Wherever a method is named below, the value is a machine-learned estimate of what it would give, not a calculation or measurement. Some random noise has been added.

The estimated r2SCAN data give the interfacial segregation energy for an interface between amorphous Sc0.6La0.4O1.5 and Si(001) containing a substitutional P atom (remark: an idealized interface; a learned potential made the glass) as about -0.6 eV.
In the estimated HSE06 description of one Mn atom in an interstitial position directly beside one F atom in place of a host O atom in Cu2O (remark: all defects neutral), the defect-pair binding energy is 1.6 eV.
Turning to the Ni_i defect at the junction of Pt2Sn3 and Si(110) (remark: an idealized interface), the estimated r2SCAN segregation energy per atom (most stable interface position minus a position inside the semiconductor) amounts to -1.1 eV.
The estimated HSE06 result for the defect-defect binding energy of the Cr_i defect and Y substituting for Ce on neighbouring sites in fluorite CeO2 (remark: all defects neutral) is 1.2 eV.
The table lists the estimated HSE06 binding energy (drop in energy from two distant neutral defects to one neutral pair) for the defect formed when an empty O lattice site captures an interstitial H atom in zircon, ZrSiO4 as 3.6 eV.
The estimated HSE06 prediction for the total binding energy (neutral cluster relative to all its separate neutral parts, positive if bound) of the BAl3V cluster in Si (Fd-3m) is about 3.7 eV.
For a system consisting of the Ru(0001)/molybdite-type MoO3(100) boundary decorated with 1/3 ML of S (remark: not checked against measurements), the estimated r2SCAN work of separation is 0.1 J/m2.
Question: For an overlayer of Ag(001) on TiSi2(111) (C49 structure) with an amount of F equivalent to 1 ML at the buried interface (remark: this method has passed no lab check, and failed one on pairs that react), what is the work of separation in estimated r2SCAN+rVV10? Answer: about 0.7 J/m2.
[estimated HSE06] The pair stabilization energy (energy saved by combining two neutral defects into a neutral complex) for germanium with Ru at an interstitial site sitting right next to Mg at a site normally held by Ge is about 2.4 eV.
This section concerns one S atom in place of a host C atom and N on a host lattice site side by side in diamond (remark: all defects neutral), whose defect-defect binding energy in estimated HSE06 is about 4.08 eV.
Applied to a dopant-vacancy complex of composition Al2CV in germanium (remark: all defects neutral), estimated HSE06 gives the overall binding energy as 1.0 eV.
For the Sn (white tin)/SiGe(001) interface with interstitial Ti (remark: an idealized interface), the energy of segregation (dopant at the optimal interface site minus dopant in the semiconductor) expected from estimated r2SCAN is about -1.1 eV.
For the stepwise interstitial binding energy for the defect in germanium made by adding interstitial C to a dopant-vacancy complex of composition SbV (remark: all defects neutral), the estimated HSE06 value is 3.8 eV.
Evaluating the neutral complex binding energy for an interstitial Sc atom next to one H atom in place of a host O atom in rock-salt MgO with estimated HSE06 gives 3.16 eV.
We report the estimated HSE06 neutral-pair binding energy for GaAs (F-43m) with B at an interstitial site sitting right next to the Ru interstitial as 2.1 eV.
Within estimated r2SCAN+rVV10, the impurity-modified work of separation for the Ti(0001)/niobium monoxide-type NbO(110) interface after the addition of 8.0e14 atoms/cm² of B (remark: this method has passed no lab check, and failed one on pairs that react) comes to 4.0 J/m².
